ML-r2SCAN predicts that Sc6Zr2NS3 [C2/m] has a plasma frequency of 2.18 eV.